Surrogate-model predictions

At the ML-r2SCAN+rVV10 level, MgAg(110) on Mn2Au(001) shows a work of separation of 2.15 J/m².
According to ML-r2SCAN+rVV10, Pm-3n Mo3Si(100) on Fm-3m ScN(100) (remark: this method failed a lab check: work of separation) has a work of separation of 2.02 J/m².
According to ML-r2SCAN+rVV10, tetragonal MoO2(101) on BaBr2(001) (remark: this method failed a lab check: work of separation) has a work of separation of 0.83 J/m².
At the ML-r2SCAN+rVV10 level, CaSb2O6(10-12) on BeSe(100) shows a work of separation of 2.11 J/m².
At the ML-r2SCAN+rVV10 level, Pd(100) on AgAlS2(103) (remark: this method failed a lab check: work of separation) shows a work of separation of 2.23 J/m².
At the ML-r2SCAN+rVV10 level, an In(101) coating on YOF(0001) (remark: this method failed a lab check: a work of adhesion's change between two substrates) shows a work of separation of 0.31 J/m².
At the ML-r2SCAN+rVV10 level, a Bi(0001) coating on NaCl(001) (remark: this method failed a lab check: a work of adhesion's change between two substrates) shows a work of separation of 0.22 J/m².
According to ML-r2SCAN+rVV10, CoAl(110) on C(110) (diamond structure) (remark: this method failed its lab check) has a work of separation of 4.72 J/m².
According to ML-r2SCAN+rVV10, YGa2(0001) on Hf2Te(100) has a work of separation of 1.82 J/m².
At the ML-r2SCAN+rVV10 level, TiB(001) on Ti5Te4(100) shows a work of separation of 1.78 J/m².
According to ML-r2SCAN+rVV10, Fm-3m Pt(110) on Cmcm InPO4(001) (remark: this method failed a lab check: work of separation) has a work of separation of 1.71 J/m².
At the ML-r2SCAN+rVV10 level, Fm-3m TbAs(100) on Cmcm V2B3(010) shows a work of separation of 2.76 J/m².
According to ML-r2SCAN+rVV10, CaWO4(112) on ε-GaSe(0001) has a work of separation of 0.25 J/m².
At the ML-r2SCAN+rVV10 level, Au(100) on GaAs(100) (remark: this method failed a lab check: work of separation) shows a work of separation of 1.62 J/m².
According to ML-r2SCAN+rVV10, TbN(100) on Mg3BN3(10-12) has a work of separation of 1.68 J/m².
According to ML-r2SCAN+rVV10, Cd(10-10) on Ba2MgWO6(100) (remark: this method failed a lab check: work of separation) has a work of separation of 0.8 J/m².
According to ML-r2SCAN+rVV10, a Bi(0001) coating on W2B(101) (remark: this method has passed no lab check, and failed one on pairs that react) has a work of separation of 1.88 J/m².
According to ML-r2SCAN+rVV10, Pm-3m RuAl(110) on P63/mmc Mo2GaC(10-10) has a work of separation of 2.78 J/m².
At the ML-r2SCAN+rVV10 level, AgCuS(100) on CsN3(100) shows a work of separation of 0.4 J/m².
At the ML-r2SCAN+rVV10 level, PdCu3(100) on ZrSi(010) shows a work of separation of 4.15 J/m².
According to ML-r2SCAN+rVV10, Pm-3m ErMg(100) on Pm-3m ZrRh3(110) has a work of separation of 4.4 J/m².
At the ML-r2SCAN+rVV10 level, TiSi2(001) [Fddd] on Co2FeAl(100) shows a work of separation of 4.46 J/m².
At the ML-r2SCAN+rVV10 level, Ni3N(0001) on RhTe(10-10) shows a work of separation of 2.27 J/m².
According to ML-r2SCAN+rVV10, P4/mmm MnPt(001) on Fm-3m SrSe(100) (remark: this method failed a lab check: work of separation) has a work of separation of 1.12 J/m².
According to ML-r2SCAN+rVV10, PrB6(111) on NdGa2(10-11) has a work of separation of 1.73 J/m².
According to ML-r2SCAN+rVV10, Pnma SrRuO3(100) on Cmce BaSiN2(010) (remark: this method failed a lab check: work of separation) has a work of separation of 1.02 J/m².
According to ML-r2SCAN+rVV10, GaAs(110) on Bi2O2Se(112) has a work of separation of 0.61 J/m².
At the ML-r2SCAN+rVV10 level, PtSb(10-11) on Fe3Al(100) shows a work of separation of 3.68 J/m².
At the ML-r2SCAN+rVV10 level, AgInS2(110) on LaLuO3(100) shows a work of separation of 1.15 J/m².
At the ML-r2SCAN+rVV10 level, K3Bi(10-10) on WS2(0001) shows a work of separation of 0.3 J/m².
According to ML-r2SCAN+rVV10, Ru7B3(11-20) on IrO2(110) has a work of separation of 3.18 J/m².
According to ML-r2SCAN+rVV10, P63/mmc Os(10-11) on I4/mmm TaNi2(001) has a work of separation of 5.38 J/m².